All results below come from a machine-learned surrogate that estimates what the named method would give; none is a calculation or measurement. Some random noise has been added.

The best-site segregation energy (interface minus semiconductor interior) that estimated r2SCAN assigns to an extra Nb atom between lattice sites at the buried interface of Li-covered Si(001) (remark: an idealized interface) is about -0.7 eV.
Result for one Zn atom in an interstitial position at the interface of YNi (relaxed from COD 2106095) on Si(001) (remark: an idealized interface), estimated r2SCAN level, segregation energy (best interface site versus semiconductor bulk, negative values favour pile-up): about -2.43 eV.
As for substitutional Sn placed at the HfGe-on-Si(110) interface (remark: an idealized interface), the dopant segregation energy (best interface site relative to the semiconductor interior, negative if the interface is preferred) with estimated r2SCAN comes out at about -1.0 eV.
The predicted interface segregation energy (referenced to the dopant inside the semiconductor, negative if the best interface site attracts it) for a substitutional Te atom at the interface of Si(111) with an overlayer of CaGe2 (remark: an idealized interface), using estimated r2SCAN, is -2.19 eV.
For a system consisting of interstitial S at the Ta5Si3 (relaxed from COD 1528331)/SiGe(001) interface (remark: an idealized interface), the estimated r2SCAN best-site segregation energy is -3.60 eV.
With the estimated r2SCAN functional, the segregation energy (minimum dopant energy over interface sites minus its energy within the semiconductor) for Ga substituting for Si at the interface of Ni2Si on SiGe(001) (remark: an idealized interface) works out to about -0.2 eV.
